ML-r2SCAN+rVV10 with HSE06 band edges gives a Ru(0001)/TiO2-terminated cubic perovskite-structured SrTiO3(001) stack a φ_Bn of 0.39 eV.

ML-r2SCAN+rVV10 with HSE06 band edges gives a TiAl(101)/trigonal boria-structured B2O3(01−11) stack a φ_Bn of 3.05 eV.

ML-r2SCAN+rVV10 with HSE06 band edges gives Ba(110) on Ta2O5(100) (B-type pentoxide structure) a φ_Bn of 0.38 eV.

ML-r2SCAN+rVV10 with HSE06 band edges predicts that a Ta(110)/rock salt-structured LiF(001) stack has a φ_Bn of 5.02 eV.

ML-r2SCAN+rVV10 with HSE06 band edges gives Au(111) on GeO2(101) (rutile structure) a φ_Bn of 0.58 eV.

ML-r2SCAN+rVV10 with HSE06 band edges gives a V(110)/rutile-structured MgF2(100) stack a φ_Bn of 2.62 eV.

ML-r2SCAN+rVV10 with HSE06 band edges gives Ir(001) on Ta2O5(100) (B-type pentoxide structure) a φ_Bn of 1.53 eV.

ML-r2SCAN+rVV10 with HSE06 band edges gives NiAl(110) on NaF(001) (rock salt structure) a φ_Bn of 3.32 eV.

ML-r2SCAN+rVV10 with HSE06 band edges predicts that a Tl(0001)/rock salt-structured MgO(110) stack has a φ_Bn of 3.07 eV.

ML-r2SCAN+rVV10 with HSE06 band edges predicts that a Pd(111)/rock salt-structured NaCl(110) stack has a φ_Bn of 3.08 eV.

ML-r2SCAN+rVV10 with HSE06 band edges gives a Zn(0001)/monazite-structured LaPO4(001) stack a φ_Bn of 2.97 eV.

ML-r2SCAN+rVV10 with HSE06 band edges predicts that Cr(110) on SnO2(100) (rutile structure) has a φ_Bn of -0.54 eV.

ML-r2SCAN+rVV10 with HSE06 band edges predicts that a Rh(111)/X1 oxyorthosilicate-structured La2SiO5(100) stack has a φ_Bn of 3.17 eV.

ML-r2SCAN+rVV10 with HSE06 band edges predicts that a Pd(001)/rhombohedral oxyfluoride-structured YOF(0001) stack has a φ_Bn of 3.67 eV.

ML-r2SCAN+rVV10 with HSE06 band edges gives an Ir(001)/rock salt-structured BaO(001) stack a φ_Bn of 1.61 eV.

ML-r2SCAN+rVV10 with HSE06 band edges gives an Au(111)/rock salt-structured NaCl(001) stack a φ_Bn of 3.72 eV.

ML-r2SCAN+rVV10 with HSE06 band edges gives a Pd(001)/rock salt-structured MgO(110) stack a φ_Bn of 3.63 eV.

ML-r2SCAN+rVV10 with HSE06 band edges gives a Cr(110)/spinel-structured MgGa2O4(001) stack a φ_Bn of 1.02 eV.

ML-r2SCAN+rVV10 with HSE06 band edges predicts that a Zr(0001)/ZrO2(101) (tetragonal zirconia type) stack has a φ_Bn of 1.12 eV.

ML-r2SCAN+rVV10 with HSE06 band edges gives a Nb(110)/thortveitite-structured Sc2Si2O7(110) stack a φ_Bn of 1.55 eV.

ML-r2SCAN+rVV10 with HSE06 band edges predicts that a Co(0001)/fluorite-structured CdF2(111) stack has a φ_Bn of 0.55 eV.

ML-r2SCAN+rVV10 with HSE06 band edges predicts that a Sb(0001)/wurtzite-structured ZnO(10−10) stack has a φ_Bn of 0.42 eV.

ML-r2SCAN+rVV10 with HSE06 band edges gives an In(101)/Si3N4(0001) (α-silicon nitride type) stack a φ_Bn of 3.89 eV.

ML-r2SCAN+rVV10 with HSE06 band edges predicts that a Ni(111)/B-type pentoxide-structured Nb2O5(100) stack has a φ_Bn of 0.52 eV.

ML-r2SCAN+rVV10 with HSE06 band edges predicts that Ag(111) on Si-ended La2SiO5(010) (X1 oxyorthosilicate structure) has a φ_Bn of 2.43 eV.

ML-r2SCAN+rVV10 with HSE06 band edges gives a CoAl(110)/ZrO2(111) (baddeleyite type) stack a φ_Bn of 1.34 eV.

ML-r2SCAN+rVV10 with HSE06 band edges gives a Pd(111)/wolframite-structured MgWO4(−111) stack a φ_Bn of 1.34 eV.

ML-r2SCAN+rVV10 with HSE06 band edges gives a Ca(001)/X1 oxyorthosilicate-structured La2SiO5(100) stack a φ_Bn of 1.20 eV.

ML-r2SCAN+rVV10 with HSE06 band edges predicts that a TiAl(101)/monazite-structured LaPO4(001) stack has a φ_Bn of 2.49 eV.

ML-r2SCAN+rVV10 with HSE06 band edges predicts that Ni(001) on Ta2O5(100) (B-type pentoxide structure) has a φ_Bn of 0.99 eV.

ML-r2SCAN+rVV10 with HSE06 band edges predicts that Al(001) on ZrO2(110) (polar orthorhombic hafnia structure) has a φ_Bn of 1.30 eV.

ML-r2SCAN+rVV10 with HSE06 band edges predicts that a Sb(0001)/rock salt-structured NaCl(001) stack has a φ_Bn of 3.45 eV.